Estimated by a model fitted to DFT

- F-43m GaSb(110) on P63mc InN(11-20): ML-estimated r²SCAN+rVV10 W_sep 1.36 J m-2
- fcc Al(110)/tetragonal V3B2(201): ML-estimated r²SCAN+rVV10 W_sep 3.35 J m-2
- hexagonal Zr5Al3C(10-10)/hexagonal Hf(0001): ML-estimated r²SCAN+rVV10 W_sep 3.53 J m-2
- Pa-3 FeS2(100) on I-42m Cu2CdSnS4(001): ML-estimated r²SCAN+rVV10 W_sep 0.84 J m-2
- cubic LaNi2(100)/rhombohedral RbDyO2(10-14): ML-estimated r²SCAN+rVV10 (remark: this method failed a lab check: work of separation) W_sep 1.39 J m-2
- tetragonal ZnF2(101)/orthorhombic PdF4(100): ML-estimated r²SCAN+rVV10 W_sep 1.21 J m-2
- orthorhombic Nb2C(100)/trigonal Ti2O(0001): ML-estimated r²SCAN+rVV10 W_sep 4.35 J m-2
- I-42m Zr3GeO8(101) on I-42d ZnSnP2(110): ML-estimated r²SCAN+rVV10 W_sep 1.39 J m-2
- Cmcm CaTi2O4(001) on P63/mmc Co(10-10): ML-estimated r²SCAN+rVV10 W_sep 2.27 J m-2
- tetragonal Ta2B(101)/trigonal MgI2(0001): ML-estimated r²SCAN+rVV10 (remark: this method failed a lab check: work of separation) W_sep 0.55 J m-2
- I4/mmm ZrH2(101) on Im-3m V(100): ML-estimated r²SCAN+rVV10 W_sep 3.27 J m-2
- P-42m AgIn5Se8(001) on Amm2 BaTiO3(010): ML-estimated r²SCAN+rVV10 W_sep 0.4 J m-2
- hexagonal MgB2(10-11)/hexagonal YCu5(0001): ML-estimated r²SCAN+rVV10 W_sep 2.8 J m-2
- Ce(111) on top of Ti-terminated Mn5Si3-structured Ti5Si3(0001): ML-estimated r²SCAN+rVV10 (remark: this method has passed no lab check, and failed one on pairs that react) W_sep 2.65 J m-2
- orthorhombic antiperovskite Sr3SiO(010)/monoclinic TaON(100): ML-estimated r²SCAN+rVV10 W_sep 1.99 J m-2
- cubic ScPt3(100)/orthorhombic TiGe2(111): ML-estimated r²SCAN+rVV10 W_sep 3.4 J m-2
- cubic YB12(110)/cubic HfW2(110): ML-estimated r²SCAN+rVV10 W_sep 6.35 J m-2
- Pm-3m SrTl(110) on I-4 BAsO4(100): ML-estimated r²SCAN+rVV10 (remark: this method failed a lab check: work of separation) W_sep 1.01 J m-2
- F-43m InAs(100) on Pca21 PtGeSe(100): ML-estimated r²SCAN+rVV10 W_sep 1.29 J m-2
- Ti(0001) on top of HfO2(001) (tetragonal zirconia type): ML-estimated r²SCAN+rVV10 (remark: this method failed a lab check: a work of adhesion's change between two substrates) W_sep 3.07 J m-2
- hexagonal CuS(0001)/L12 ScRh3(110): ML-estimated r²SCAN+rVV10 W_sep 2.62 J m-2
- fluorite-type NiSi2(111)/fcc Pd(111): ML-estimated r²SCAN+rVV10 W_sep 4.13 J m-2
- B2 VTc(110)/D03 Fe3Al(110): ML-estimated r²SCAN+rVV10 W_sep 5.82 J m-2
- hexagonal Nb2AlC(10-10)/orthorhombic PbBr2(100): ML-estimated r²SCAN+rVV10 (remark: this method failed a lab check: work of separation) W_sep 0.85 J m-2
- tetragonal TiAl3(001)/hexagonal Be(10-10): ML-estimated r²SCAN+rVV10 W_sep 3.36 J m-2
- P63/mmc CuS(0001) on Cmcm SrSn(010): ML-estimated r²SCAN+rVV10 W_sep 1.59 J m-2
- Fm-3m PbTe(100) on P42/mnm NiF2(100): ML-estimated r²SCAN+rVV10 W_sep 0.52 J m-2
- R-3m PtTe(0001) on P-1 Bi4O7(010): ML-estimated r²SCAN+rVV10 (remark: this method failed a lab check: work of separation) W_sep 0.33 J m-2
- cubic YSb(100)/hexagonal Pd2Si(10-10): ML-estimated r²SCAN+rVV10 W_sep 1.85 J m-2
- cubic ScSe(100)/rhombohedral LaCuO3(01-12): ML-estimated r²SCAN+rVV10 W_sep 5.89 J m-2
- Fm-3m Au(110) on P63/mmc K3Sb(10-10): ML-estimated r²SCAN+rVV10 (remark: this method failed a lab check: work of separation) W_sep 1.26 J m-2
- Cmme Pb2OClF(010) on Pbcm CaNb2O4(100): ML-estimated r²SCAN+rVV10 W_sep 0.67 J m-2